According to ML-r2SCAN+rVV10, monolayer PtSe2 on ZrSiS has a unrelaxed work of separation of 0.3 J/m². At the ML-r2SCAN+rVV10 level, the (105) tetragonal BaZn2Sb2 surface (I4/mmm, No. 139) shows a work function of 3.4 eV. At the ML-DFT (r2SCAN) level, a dilute S solute in fcc gold shows a heat of solution from its element of 1.4 eV. According to ML-DFT (r2SCAN), orthorhombic FeAlC (Pmma, No. 51) has a bulk modulus of 163 GPa. According to ML-DFT (r2SCAN), FrRb2F3 (Immm) has an estimated band gap of 5.7 eV. At the ML-DFT (r2SCAN) level, Hf2CuAu3 (P4/nmm) shows a shear modulus of 50 GPa. According to ML-GW (G0W0 from r2SCAN), TiGe3O8 (Cmmm) has an estimated band gap of 4.0 eV. According to ML-hybrid DFT (HSE06), Si2Se3Te (Cm) has an electronic permittivity of 5.0. According to ML-r2SCAN+rVV10, monoclinic Sr2La2SbC2 (Pm, No. 6) has a bulk modulus of 39 GPa. At the ML-hybrid DFT (HSE06) level, NiPb7F16 (C2) shows a formation energy of -2.4 eV/atom. At the ML-DFT (r2SCAN) level, triclinic Ag2CdTiSeS3 (P1, No. 1) shows a bulk modulus of 51 GPa. According to ML-DFT (r2SCAN), a-Ge14P3Te4Se79 (at.%) (remark: a learned potential made the glass) has a static dielectric constant of 9.